Rough figures, taken from calculations and perturbed at random

sapphire (Al$_{2}$O$_{3}$), defect pair of a La substitutional on Al and a Hf substitutional on Al
functional: approximate HSE06
transition level above valence band (0/-1): 7.36 eV

wurtzite ZnO (space group P63mc), F on O's site next to In on Zn's site
functional: approximate HSE06
transition level above valence band (+2/0): 2.4 eV

monoclinic HfO$_{2}$, defect pair of a W substitutional on Hf and a La substitutional on Hf
functional: approximate HSE06
transition level above valence band (-1/-2): 4.74 eV

cubic Sc$_{2}$O$_{3}$, defect pair of a missing O atom and a Zr substitutional on Sc
functional: approximate HSE06
transition level above valence band (+2/+1): 3.77 eV

C (space group Fd-3m, #227), defect pair of a substitutional S dopant and a substitutional S dopant
functional: approximate HSE06
transition level above valence band (+2/+1): 2.78 eV

β-Ga$_{2}$O$_{3}$, defect pair of a N substitutional on O and a Ge substitutional on Ga
functional: approximate HSE06
remark: the host may rearrange around Ge_Ga–N_O(+3)
transition level above valence band (+3/+2): 0.67 eV

B3 AlAs, defect pair of a Be substitutional on Al and a Be substitutional on Al
functional: approximate HSE06
transition level above valence band (-1/-2): 0.49 eV

cubic Y$_{2}$O$_{3}$, Al substitutional on Y
functional: approximate HSE06
transition level above valence band (0/-1): 5.43 eV

4H-SiC, defect pair of a Mg substitutional on Si and a Mg substitutional on Si
functional: approximate HSE06
remark: Mg_Si–Mg_Si can rearrange into a lower defect
transition level above valence band (0/-1): 0.53 eV

wurtzite AlN, defect pair of interstitial H and an Y substitutional on Al
functional: approximate HSE06
transition level above valence band (+1/-1): 3.24 eV

ZrHfO$_{4}$ (space group Pc, #7), defect pair of a La substitutional on Zr and a C substitutional on O, an ordered alloy
functional: approximate HSE06
transition level above valence band (+1/0): 3.86 eV

monoclinic ZrO2 (space group P21/c), C on O's site next to Ge on Zr's site
functional: approximate HSE06
transition level above valence band (+4/+2): 2.63 eV

wurtzite GaN, defect pair of a Si substitutional on Ga and a Li substitutional on Ga
functional: approximate HSE06
transition level above valence band (+1/0): 0.06 eV

low quartz (SiO$_{2}$), defect pair of an As substitutional on Si and an As substitutional on Si
functional: approximate HSE06
remark: the host may rearrange around As_Si–As_Si(0)
transition level above valence band (+2/0): 2.82 eV

h-BN, defect pair of a Mg substitutional on B and a C substitutional on N
functional: approximate HSE06
transition level above valence band (+1/0): 0.79 eV

bixbyite In$_{2}$O$_{3}$ (space group Ia-3, #206), defect pair of a Ge substitutional on In and a C substitutional on O
functional: approximate HSE06
remark: the host may rearrange around C_O–Ge_In(+5); C_O–Ge_In(+5) may not be converged
transition level above valence band (+5/+3): 1.77 eV

InGaZnO4 (space group P2/m), Ga on Zn's site next to N on O's site, an ordered alloy
functional: approximate HSE06
transition level above valence band (+1/0): 0.93 eV

β-Si$_{3}$N$_{4}$, defect pair of a missing N atom and a C substitutional on Si
functional: approximate HSE06
remark: C_Si–v_N can rearrange into a lower defect
transition level above valence band (-1/-2): 3.65 eV

tungstenite (WS$_{2}$) (space group P6$_{3}$/mmc, #194), defect pair of a missing S atom and a C substitutional on S
functional: approximate HSE06
transition level above valence band (0/-1): 0.82 eV

zinc-blende SiGe (space group F-43m, #216), defect pair of interstitial H and a missing Ge atom, an ordered alloy
functional: approximate HSE06
remark: v_Ge–H_i(0) can rearrange into a lower defect; v_Ge–H_i(-1) can rearrange into a lower defect
transition level above valence band (0/-1): 0.28 eV

rutile SnO$_{2}$, defect pair of a Ga substitutional on Sn and a F substitutional on O
functional: approximate HSE06
transition level above valence band (+1/0): 0.21 eV

molybdenite (MoS$_{2}$) (space group P6$_{3}$/mmc, #194), defect pair of a missing S atom and a Cl substitutional on S
functional: approximate HSE06
transition level above valence band (0/-1): 0.59 eV